Estimates, from a fitted model

For each compound: ML-estimated dielectric constant; ML-estimated bandgap [electron volts]
LuCo<sub>4</sub>B<sub>3</sub>O<sub>10</sub> is 9.6 3.16
Sr<sub>3</sub>CaNb<sub>2</sub>O<sub>9</sub> is 32.8 3.88
Ba3Ag6SbAs3 is 19.3 0.41
Ba7Pt6O19 is 14.4 1.93
Be<sub>0.23</sub>Mg<sub>0.77</sub>O is 9.7 7.87
SrSi<sub>2</sub>O<sub>5</sub> is 8.6 6.92
Ge<sub>0.5</sub>Si<sub>0.5</sub>O<sub>2</sub> is 5.6 6.80
EuZr6N9 is 42.5 1.47
Cs<sub>3</sub>ErAs<sub>2</sub>O<sub>8</sub> is 9.9 5.28
Ca<sub>2</sub>Zn<sub>3</sub>Ge<sub>2</sub>O<sub>9</sub> is 10.2 4.37
O7ReTeZn2 is 10.3 3.83
ZnP4Br2O6 is 6.2 4.84
Sr<sub>2</sub>LaSbO<sub>6</sub> is 17.8 4.04
Ba<sub>10</sub>Hf<sub>3</sub>Cu<sub>2</sub>Pd<sub>3</sub>O<sub>24</sub> is 16.9 1.78
Y2MnZnO6 is 18.0 2.22
BaCa4Ta4O15 is 36.0 4.31
NaNbZnO<sub>4</sub> (P4<sub>3</sub>22, #95) is 13.5 3.76
ZrBi<sub>12</sub>S<sub>20</sub> is 83 1.16
Zr<sub>0.1</sub>Hf<sub>0.9</sub>N<sub>1.2</sub> is 42.3 1.80
P-3m1 Sr5P3.4Nb0.6O15 is 9.8 4.41
W<sub>0.97</sub>Te<sub>0.03</sub>O<sub>2</sub> (P4<sub>1</sub>2<sub>1</sub>2, #92) is 18.3 0.88
Ca<sub>3</sub>NaNbO<sub>6</sub> is 17.1 4.24
Ti3SnO8 is 47.2 3.19
Sm<sub>2</sub>Ti<sub>4</sub>Co<sub>2</sub>O<sub>13</sub> is 26.2 1.92
Cd<sub>0.25</sub>Hg<sub>0.75</sub>Te is 18.0 0.13
NaEuPdO<sub>3</sub> is 13.9 1.66
LiOC (P6<sub>3</sub>/mmc, #194) is 5.8 3.91
Ca<sub>3</sub>ZnTeMoO<sub>9</sub> is 13.2 3.51
Al<sub>0.94</sub>In<sub>0.06</sub>N is 9.5 5.33
Sr<sub>2</sub>CuSi<sub>2</sub>O<sub>7</sub> is 7.9 3.25
Fe<sub>3</sub>BiO<sub>6</sub> is 17.8 1.98
Sr3MnNb2O9 is 40.5 2.41